ML estimates for materials that may not exist (not calculations):

Task: estimate the ML-r²SCAN with HSE06 band edges result for an iron-on-cadmium substitution (Fe_Cd) in rock-salt CdO (under the most favorable growth conditions for the defect) (remark: further charges may be stable).
Answer: defect formation enthalpy with the Fermi energy at midgap -0.9 eV

Task: estimate the ML model of the study of a defect (r²SCAN+rVV10, against HSE06's band edges) result for a nickel-on-indium substitution (Ni_In) in tetragonal In2SnTe [I-42d, no. 122] (remark: further charges may be stable).
Answer: defect formation energy for a midgap Fermi level, minimized over the allowed atomic chemical potentials 2.2 eV

Task: estimate the ML-r²SCAN+rVV10 with HSE06 band edges result for a bismuth antisite on the yttrium site (Bi_Y) in monoclinic YBiTe3 [P2_1/m, no. 11] (under the most favorable growth conditions for the defect) (remark: further charges may be stable).
Answer: defect formation enthalpy with the Fermi energy at midgap 0.0 eV

Task: estimate the ML-r²SCAN+rVV10 with HSE06 band edges result for S vacancy in MgZnS2 [P3m1] (in the growth that favours it most) (remark: further charges may be stable).
Answer: defect formation enthalpy with the Fermi energy at midgap 2.0 eV

Task: estimate the ML-r²SCAN with HSE06 band edges result for a cadmium antisite on the gallium site (Cd_Ga) in tetragonal LiCd2GaS4 [I-42m, no. 121] (under the most favorable growth conditions for the defect) (remark: further charges may be stable).
Answer: defect formation enthalpy with the Fermi energy at midgap 0.6 eV

Q: What does an ML model of the study of a defect (r²SCAN+rVV10, against HSE06's band edges, with one trapped carrier's self-interaction removed) give for the oxygen interstitial (O_i) in triclinic MgSi4P2OsRu3 [P-1, no. 2] (remark: further charges may be stable)?
A: The defect formation energy for a midgap Fermi level, minimized over the allowed atomic chemical potentials is 2.9 eV.

Q: What does ML-r²SCAN with HSE06 band edges give for an oxygen-site vacancy (V_O) in tetragonal YTaO4 [I4_1/a, no. 88] (under the most favorable growth conditions for the defect) (remark: further charges may be stable)?
A: The defect formation enthalpy with the Fermi energy at midgap is 0.2 eV.

Task: estimate the ML-r²SCAN with HSE06 band edges result for a gadolinium-on-zinc substitution (Gd_Zn) in rhombohedral ordered Mg0.5Zn0.5O [R-3m, no. 166] (under the most favorable growth conditions for the defect) (remark: further charges may be stable).
Answer: defect formation enthalpy with the Fermi energy at midgap 0.2 eV

Task: estimate the ML-r²SCAN+rVV10 with HSE06 band edges result for a magnesium-on-copper substitution (Mg_Cu) in tetragonal AgCuCdSiTe4 [I-4, no. 82] (under the most favorable growth conditions for the defect) (remark: further charges may be stable).
Answer: defect formation enthalpy with the Fermi energy at midgap 0.7 eV

Q: What does ML-r²SCAN with HSE06 band edges give for a magnesium-on-silver substitution (Mg_Ag) in monoclinic Al6Ag9SbTe3Se12 [Pc, no. 7] (under the most favorable growth conditions for the defect) (remark: further charges may be stable)?
A: The defect formation enthalpy with the Fermi energy at midgap is 0.7 eV.

Task: estimate the ML model of the study of a defect (r²SCAN, against HSE06's band edges) result for a tin-on-selenium substitution (Sn_Se) in triclinic Cu2InAlSeS3 [P1, no. 1] (remark: further charges may be stable).
Answer: defect formation energy for a midgap Fermi level, minimized over the allowed atomic chemical potentials 2.0 eV

Q: What does ML-r²SCAN with HSE06 band edges give for a sulfur-site vacancy (V_S) in monoclinic In3Al3SiS8 [C2, no. 5] (under the most favorable growth conditions for the defect) (remark: further charges may be stable)?
A: The defect formation enthalpy with the Fermi energy at midgap is 1.7 eV.

Q: What does ML-r²SCAN with HSE06 band edges give for Si vacancy in SiTe2 [I-42d] (in the growth that favours it most) (remark: further charges may be stable)?
A: The defect formation enthalpy with the Fermi energy at midgap is 1.2 eV.

Task: estimate the ML-r²SCAN with HSE06 band edges result for the barium self-interstitial (Ba_i) in tetragonal Ba3GeO5 [I4/mcm, no. 140] (under the most favorable growth conditions for the defect) (remark: further charges may be stable).
Answer: defect formation enthalpy with the Fermi energy at midgap 5.1 eV

Q: What does an ML model of the study of a defect (r²SCAN, against HSE06's band edges, with one trapped carrier's self-interaction removed) give for an antimony-on-tungsten substitution (Sb_W) in tetragonal Zn2MnWN4 [I-42m, no. 121] (remark: further charges may be stable)?
A: The defect formation energy for a midgap Fermi level, minimized over the allowed atomic chemical potentials is 3.1 eV.

Q: What does ML-r²SCAN with HSE06 band edges give for a chlorine-on-oxygen substitution (Cl_O) in orthorhombic TbBO3 [Imma, no. 74] (under the most favorable growth conditions for the defect) (remark: further charges may be stable)?
A: The defect formation enthalpy with the Fermi energy at midgap is 2.4 eV.